Surrogate-model predictions for known or invented materials.

Task: estimate the ML-r2SCAN with HSE06 band edges result for a Se monovacancy in scandium tin selenide ScSnSe3 (space group R-3, #148) (remark: further charges may be stable).
Answer: ε(0/-1) − E_v 0.82 eV

Q: What does ML-DFT (r2SCAN) give for ZrZn on InAs(110)?
A: The interface energy E_int is -0.17 J m-2.

Q: What does ML-r2SCAN+rVV10 give for amorphous Zn93Al7 oxynitride with 50% N (remark: a learned potential made the glass)?
A: The energy of formation from the elements is -0.92 eV per atom.

Task: estimate the ML-r2SCAN+rVV10 with HSE06 band edges result for Au(110)/1L PdSe2 (remark: this method failed a lab check).
Answer: barrier height Φ_Bn 0.80 eV